Properties predicted by machine learning for possibly hypothetical materials (not first-principles results)

Task: estimate the ML-r2SCAN and HSE06 result for rhombohedral YCrTe₃ (yttrium chromium telluride) (space group R3̄).
Answer: static ε_r 18.0

Task: estimate the ML-HSE06 + SOC result for the junction between In₀.₃₁₂₅Ga₀.₆₈₇₅As₀.₉₃₇₅P₀.₀₆₂₅ and Al₀.₅₆₂₅Ga₀.₄₃₇₅As₀.₃₇₅Sb₀.₆₂₅, strained to Zn₀.₁₂₅Cd₀.₈₇₅Se (001) (remark: this method failed a lab check).
Answer: valence-band offset (In₀.₃₁₂₅Ga₀.₆₈₇₅As₀.₉₃₇₅P₀.₀₆₂₅ minus Al₀.₅₆₂₅Ga₀.₄₃₇₅As₀.₃₇₅Sb₀.₆₂₅) -0.07 eV